Surrogate-model predictions

Cmcm HfSi2(001) on I4/mmm Ba2PbO4(110) by surrogate r²SCAN+rVV10 (remark: this method failed a lab check: work of separation) → ideal work of separation 2.78 J m-2